README: all listed values are machine-learned estimates of what the stated method would give and should not be cited as calculations or measurements. Some random noise has been added.

Entry for a N dopant on a Ge site neighboring a Nb dopant on a Ge site in zincblende SiGe (an ordered alloy): estimated HSE06 binding energy (> 0 is attractive) for neutral pair from neutral constituents = 1.2 eV.
For the interstitial detachment energy (cost of moving the added interstitial far from the cluster, all species neutral) of the complex formed when interstitial S joins a vacancy decorated with four S on adjacent substitutional sites in diamond-cubic Ge (Fd-3m), estimated HSE06 yields about 1.7 eV.
The table lists the estimated HSE06 interstitial-to-cluster binding energy for Hf at an interstitial site trapped by a vacancy with four Al on neighbouring lattice sites in α-germanium (remark: all defects neutral) as about 2.0 eV.
In the case of the In_Si-Y_Si complex in diamond cubic silicon, the binding energy E_b (neutral defects, positive if bound) from estimated HSE06 is 1.1 eV.
What does estimated HSE06 give for the binding energy for neutral pair from neutral constituents (positive if bound) of an interstitial scandium atom paired with a strontium dopant on a silicon site in zinc-blende SiGe (F-43m, atomically ordered alloy)? about 2.9 eV.
Based on estimated HSE06, the binding energy (positive if they attract) (between neutral defects) for the (Hf<sub>Si</sub>–Re<sub>Si</sub>) defect complex in Si is estimated at about 2.06 eV.
Question: For the AsC2V complex in diamond cubic Si (Fd-3m) (remark: all defects neutral), what is the total cluster binding energy in estimated HSE06? Answer: about 2.49 eV.
The binding energy of the complex (energy cost of separating the pair) for neutral defects obtained with estimated HSE06 for Pt in an interstitial position complexed with Cu in an interstitial position in diamond-cubic germanium is 0.98 eV.
The entry for a single Ta interstitial added to a vacancy decorated with one B on adjacent substitutional sites in Ge records the estimated HSE06 capture energy (drop in energy on adding one neutral interstitial to the neutral cluster) as 4.4 eV.
System: a H_i-Cl_Ge pair in diamond-cubic Ge; functional: estimated HSE06; pair binding energy (isolated defects minus complex) for neutral pair from neutral constituents: 1.49 eV.
Entry for Mn at an interstitial site added to a vacant site bordered by two Ga in substitutional positions in diamond cubic Si (Fd-3m) (remark: all defects neutral): estimated HSE06 stepwise interstitial binding energy = about 2.34 eV.
